A fitted model's guesses (not calculations):

Task: estimate the ML-r2SCAN+rVV10 result for SrBi2O4(100) [C2/m] on top of CuGaSe2(110) [I-42d], coincidence cell 2.
Answer: dipole potential step across the interface -1.65 eV